# Predictions of a model fitted to DFT for possibly hypothetical materials

ML-r²SCAN on a learned potential's paths predicts that Vac_Zn migration in WZn2HfLa4O12 (P6_3) (ion charge: 2, path: the easiest) has a migration barrier of 1.3 eV.
ML-HSE06 on a learned potential's paths predicts that tellurium hopping between interstitial positions in Ba4Te3F2 (C2/m) (ion charge: 2, path: the easiest) has a migration barrier of 0.4 eV.
ML-r²SCAN on a learned potential's paths predicts that Vac_Mg migration in Mg5Si3 (P6_3/mcm) (path: the easiest) has a migration barrier of 0.4 eV.
ML-r²SCAN on a learned potential's paths gives Pt migration by the vacancy mechanism in Sr3Zr9Be2Pt12Au2 (P1) (path: the easiest) a migration barrier of 1.8 eV.
ML-r²SCAN on a learned potential's paths predicts that O migration by the vacancy mechanism in K6AlO3 (P-1) (path: the easiest) has a migration barrier of 1.1 eV.
ML-r²SCAN on a learned potential's paths gives oxygen hopping between interstitial positions in Ge4Mn2O (Fd-3m) (path: the easiest) a migration barrier of 0.7 eV.
ML-HSE06 on a learned potential's paths predicts that Vac_Mg migration in Mg2Ru (Fddd) (path: the easiest) has a migration barrier of 0.3 eV.
ML-r²SCAN on a learned potential's paths predicts that Li migration by the interstitial mechanism in RbLiW3O10 (Pnma) (charge: 1, path: the easiest) has a migration barrier of 0.6 eV.